Properties predicted by machine learning for possibly hypothetical materials.

(V,In)Ox-inserted amorphous SiO2/HfO2 (inserted cations: 75% V, 25% In) by ML-r²SCAN (remark: a learned potential made the glass; this method failed a lab check; the HfO2 is largely crystalline) → threshold voltage shift -0.179 V